# Surrogate-model predictions for possibly hypothetical materials (not calculations)

When the InP/In0.4375Al0.1875Ga0.375As0.5Sb0.5 heterojunction grown on GaAs(110) is calculated with ML-HSE06 with spin–orbit coupling (remark: this method failed a lab check), the Ev(InP) - Ev(In0.4375Al0.1875Ga0.375As0.5Sb0.5) is -0.98 eV.

We ran ML-HSE06 with spin–orbit coupling on the Ge/Ga0.75In0.25As heterojunction grown on Si0.5Ge0.5(001) (remark: this method failed a lab check) and found that its Ev(Ge) - Ev(In0.25Ga0.75As) is 0.46 eV.

We ran ML-HSE06 with spin–orbit coupling on the Al0.3125Ga0.6875As0.5P0.5/GaP0.125As0.875 heterojunction grown on GaAs(001) (remark: this method failed a lab check) and found that its Ev(Al0.3125Ga0.6875As0.5P0.5) - Ev(GaAs0.875P0.125) is -0.30 eV.

We ran ML-HSE06 with spin–orbit coupling on the Al0.875In0.125As/Al0.625In0.375As heterojunction grown on InAs(001) (remark: this method failed a lab check) and found that its Ev(In0.125Al0.875As) - Ev(In0.375Al0.625As) is -0.04 eV.

When the GaAs/AlP0.75As0.25 heterojunction grown on In0.375Ga0.625As(001) is calculated with ML-HSE06 with spin–orbit coupling (remark: this method failed a lab check), the Ev(GaAs) - Ev(AlAs0.25P0.75) is 0.73 eV.

When the AlSb/Al0.0625Ga0.9375As0.8125P0.1875 heterojunction grown on AlAs0.75Sb0.25(001) is calculated with ML-HSE06 with spin–orbit coupling (remark: this method failed a lab check), the Ev(AlSb) - Ev(Al0.0625Ga0.9375As0.8125P0.1875) is 0.49 eV.

We ran ML-HSE06 with spin–orbit coupling on the Al0.5Ga0.5As0.625P0.375/Al0.75In0.25P heterojunction grown on GaAs(001) (remark: this method failed a lab check) and found that its Ev(Al0.5Ga0.5As0.625P0.375) - Ev(In0.25Al0.75P) is 0.44 eV.

When the ZnTe0.1875S0.8125/GaP0.5As0.5 heterojunction grown on AlAs0.5P0.5(001) is calculated with ML-HSE06 with spin–orbit coupling (remark: this method failed a lab check), the Ev(ZnS0.8125Te0.1875) - Ev(GaAs0.5P0.5) is -0.63 eV.